Estimated by a model fitted to DFT

formula; case; functional; binding energy (positive if they attract) (v_O(+2) + Li_i(+1) → v_O–Li_i(+3)) [eV]
polar orthorhombic HfO2; 1NN complex of an empty O lattice site with Li at an interstitial site; surrogate HSE06; -0.02